ML-r²SCAN, quasi-harmonic to first order gives Y3Al5In2O15 (R3) an α_V/3 at 300 K (r2SCAN) of 7.4 ×10⁻⁶ K⁻¹.